Calculated results with some random noise added

approximate hybrid DFT (HSE06) predicts that the nitrogen–copper complex (N_{O}–Cu_{i}) in monoclinic hafnium oxide (P2_1/c, #14) (remark: the host may rearrange around N_O–Cu_i(+6); N_O–Cu_i(+6) may not be converged; N_O–Cu_i(+5) may not be converged) has a transition level below conduction band (+6/+5) of 4.92 eV.